- trigonal ClCs<sub>3</sub>I<sub>5</sub>InTeZr [P-3, #147]: ML-r2SCAN+rVV10 predicted E<sub>g</sub> 0.97 eV
- Ga5As3S3 [Pmm2]: ML-r2SCAN and r2SCAN+rVV10 static ε<sub>r</sub> 11.1